Re<sub>3</sub>NiGa<sub>3</sub> (C2/m); ML-r²SCAN; density: 14.0 g/cm³